{"compound": "Sn0.36Ga0.28Zn0.27Si0.09O1.59 glass", "method": "ML-r²SCAN+rVV10", "remark": "a learned potential made the glass", "tensile modulus [GPa]": 111}
{"compound": "Ca7CoZr12O32", "space_group": "Cm", "system": "(2 0 -1) surface plane", "method": "ML-r²SCAN", "specific surface energy [J/m2]": 0.99}
{"compound": "Y2Re3Si5", "space_group": "P4/mnc", "method": "ML-r²SCAN", "plasma frequency ω_p [eV]": 1.87}
{"compound": "Ga(010)/antimonene monolayer contact", "method": "ML-r²SCAN+rVV10 with HSE06 band edges", "remark": "this method failed a lab check", "barrier height Φ_Bn [eV]": 0.78}
{"compound": "ScZrTe6", "space_group": "Pm", "method": "ML-HSE06", "predicted band gap E_g [eV]": 0.00}
{"compound": "Sc18Al2Ga3Ni7", "space_group": "Cmcm", "method": "ML-PBEsol", "predicted band gap E_g [eV]": 0.00}
{"compound": "hexagonal C(0001)/TiCoSb(110) Schottky contact", "method": "ML-r²SCAN+rVV10 with HSE06 band edges", "remark": "this method failed a lab check", "barrier height Φ_Bn [eV]": 0.84}
{"compound": "CN", "space_group": "P63/mmc", "method": "ML-HSE06", "predicted band gap E_g [eV]": 3.40}
{"compound": "LaNiBN", "space_group": "P4/nmm", "method": "ML-r²SCAN", "incompressibility [GPa]": 159}
{"compound": "yttrium molybdate", "space_group": "Pbcn", "system": "interstitial Y (Y_{i})", "method": "ML-HSE06", "remark": "further charges may be stable", "transition level ε(0/−) measured from the VBM [eV]": 5.39}
{"compound": "La4Zr7Zn4Sn", "space_group": "P4mm", "method": "ML-r²SCAN", "plasma frequency ω_p [eV]": 2.70}
{"compound": "AgMo7Se16", "space_group": "Cm", "method": "ML-HSE06", "predicted band gap E_g [eV]": 0.00}
{"compound": "La5Pb3O", "space_group": "Pmmm", "method": "ML-r²SCAN", "plasma frequency ω_p [eV]": 1.65}
{"compound": "CrMoF6", "space_group": "R-3", "system": "(0001) surface plane", "method": "ML-r²SCAN+U", "specific surface energy [J/m2]": 1.26}
{"compound": "SrZn4O5", "space_group": "C2/m", "system": "interstitial Sr (Sr_{i})", "method": "ML-HSE06", "remark": "further charges may be stable", "transition level ε(+/0) measured from the VBM [eV]": 2.84}
{"compound": "Y5MgSc4ZnPd5", "space_group": "R3m", "system": "Zn and Pd on each other's sites, charge: 0", "method": "ML-r²SCAN", "formation energy of a pair of neighbouring anti-site defects [eV]": -0.04}